Machine-learning estimates, not calculations

[ML-HSE06] α-quartz silicon dioxide (P3_221), O_i-Fe_Si associate (remark: shallow levels aren't counted): (0/-) CTL above the VBM = 3.12 eV
[surrogate HSE06] diamond cubic silicon, N_i-Va_Si associate (remark: shallow levels aren't counted): (0/-) CTL above the VBM = 0.78 eV
[surrogate HSE06] tetragonal SrTiO3 (I4/mcm), C on O's site next to La on Ti's site (remark: shallow levels aren't counted): (0/-) CTL above the VBM = 2.68 eV
[ML-HSE06] monoclinic ordered Hf0.5Zr0.5O2 (Pc), Ge_Zr-C_O associate, long-range-ordered alloy (remark: shallow levels aren't counted): (2-/3-) CTL above the VBM = 5.4 eV
[estimated HSE06] rutile (titania), Ga_Ti-Cl_O associate (remark: shallow levels aren't counted): (2+/0) CTL above the VBM = 0.51 eV
[ML-predicted HSE06] monoclinic HfO2 (P21/c), Ba on Hf's site next to interstitial Fe (remark: shallow levels aren't counted): (4+/2+) CTL above the VBM = 0.42 eV
[ML-estimated HSE06] CuAu-I ordered In0.5Ga0.5As (P-4m2), Sr_In-Mn_In associate, long-range-ordered alloy (remark: shallow levels aren't counted): (-/2-) CTL above the VBM = 0.5 eV
[ML-estimated HSE06] wurtzite gallium(III) nitride, Fe_i-Be_Ga associate (remark: shallow levels aren't counted): (2+/+) CTL above the VBM = 0.37 eV
[ML-predicted HSE06] 4H-silicon carbide, Si_i-Re_Si associate (remark: shallow levels aren't counted): (2+/+) CTL above the VBM = 1.06 eV
[estimated HSE06] alpha-Al2O3 (R-3c), Ga on Al's site next to Li on Al's site (remark: shallow levels aren't counted): (+/0) CTL above the VBM = 0.76 eV
[ML-predicted HSE06] zircon-type hafnium orthosilicate, Cu_i-Mg_Si associate (remark: shallow levels aren't counted): (3+/2+) CTL above the VBM = 0.03 eV
[surrogate HSE06] molybdenite (molybdenum disulphide) (P6_3/mmc), Mg_Mo-Al_Mo associate (remark: shallow levels aren't counted): (-/2-) CTL above the VBM = 0.5 eV
[estimated HSE06] β-Ga2O3 (C2/m), N on O's site next to Sn on Ga's site (remark: shallow levels aren't counted): (5+/2+) CTL above the VBM = 0.55 eV
[surrogate HSE06] c-indium(III) oxide, Te_O-La_In associate (remark: shallow levels aren't counted): (6+/4+) CTL above the VBM = 0.58 eV
[estimated HSE06] rhombohedral LAO (R-3c), Sr_La-Ga_La associate (remark: shallow levels aren't counted): (-/3-) CTL above the VBM = 4.7 eV
[ML-estimated HSE06] wurtzite aluminum nitride (P6_3mc), interstitial vanadium atom complexed with a vacant Al site (remark: shallow levels aren't counted): (-/2-) CTL above the VBM = 3.85 eV